At the ML-r2SCAN level, MgPdSi2 (Cmcm) shows a least unscreened plasma energy over polarisations of 4.5 eV.